Mg2NbN3 in No. 36, ruthenium replacing niobium (RuNb); an ML model of the study of a defect (r²SCAN, against HSE06's band edges) (remark: further charges may be stable); ΔEf of the defect at midgap under optimal growth conditions for its formation 3.2 eV
hafnium disulphide in No. 194, tungsten replacing hafnium (WHf), at the chemical potential limit most favorable to the defect; ML-r²SCAN+rVV10 with HSE06 band edges (remark: further charges may be stable); defect formation energy E^f for a mid-gap Fermi level 1.2 eV
La3Fe5O12 in Ia-3d, Mn on Fe's site; an ML model of the study of a defect (r²SCAN, against HSE06's band edges) (remark: further charges may be stable); ΔEf of the defect at midgap under optimal growth conditions for its formation 0.2 eV
ErBi2O4I in P4/mmm, Er vacancy, in the growth that favours it most; ML-r²SCAN with HSE06 band edges (remark: further charges may be stable); defect formation energy E^f for a mid-gap Fermi level 4.5 eV
LiAuF4 in C2/c, S on F's site, in the growth that favours it most; ML-r²SCAN with HSE06 band edges (remark: further charges may be stable); defect formation energy E^f for a mid-gap Fermi level 5.7 eV
Tl2Ta4O11 in No. 167, nitrogen replacing oxygen (NO); an ML model of the study of a defect (r²SCAN, against HSE06's band edges) (remark: further charges may be stable); ΔEf of the defect at midgap under optimal growth conditions for its formation 2.2 eV
GeSi8C9 in No. 185, interstitial hydrogen atom (H(i)); an ML model of the study of a defect (r²SCAN+rVV10, against HSE06's band edges) (remark: further charges may be stable); ΔEf of the defect at midgap under optimal growth conditions for its formation 2.9 eV
indium monoselenide in No. 194, zirconium replacing indium (ZrIn); an ML model of the study of a defect (r²SCAN+rVV10, against HSE06's band edges) (remark: further charges may be stable); ΔEf of the defect at midgap under optimal growth conditions for its formation 1.5 eV
NaB3 in No. 127, gadolinium replacing sodium (GdNa); an ML model of the study of a defect (r²SCAN, against HSE06's band edges) (remark: further charges may be stable); ΔEf of the defect at midgap under optimal growth conditions for its formation 2.5 eV
MgSnSbAs in Cc, Sn on Mg's site, in the growth that favours it most; ML-r²SCAN+rVV10 with HSE06 band edges (remark: further charges may be stable); defect formation energy E^f for a mid-gap Fermi level 0.8 eV
GeSe in Pnma, N on Ge's site, in the growth that favours it most; ML-r²SCAN+rVV10 with HSE06 band edges (remark: further charges may be stable); defect formation energy E^f for a mid-gap Fermi level 2.6 eV
ZnCo2O5 in C2/m, O vacancy, in the growth that favours it most; ML-r²SCAN with HSE06 band edges (remark: further charges may be stable); defect formation energy E^f for a mid-gap Fermi level 1.0 eV
zinc orthotitanate in No. 95, cobalt replacing zinc (CoZn), at the chemical potential limit most favorable to the defect; ML-r²SCAN with HSE06 band edges (remark: further charges may be stable); defect formation energy E^f for a mid-gap Fermi level -0.1 eV
Ge3Si in No. 122, chromium replacing germanium (CrGe), at the chemical potential limit most favorable to the defect; ML-r²SCAN with HSE06 band edges (remark: further charges may be stable); defect formation energy E^f for a mid-gap Fermi level 2.2 eV
C6H14O in C2/m, Y on C's site; an ML model of the study of a defect (r²SCAN, against HSE06's band edges, with one trapped carrier's self-interaction removed) (remark: further charges may be stable); ΔEf of the defect at midgap under optimal growth conditions for its formation 5.1 eV
LiNiCO3 in P21/c, interstitial Li, in the growth that favours it most; ML-r²SCAN with HSE06 band edges (remark: further charges may be stable); defect formation energy E^f for a mid-gap Fermi level 1.9 eV